# Output of a DFT surrogate for possibly hypothetical materials

Calculations on Sn₂K₂O₃ in C2/m with ML-r2SCAN+U, with HSE06's ε∞ yield an εs of 8.6. Calculations on PtO(TeO3) in C2/m with ML-r2SCAN+D4 yield an εs of 12.8.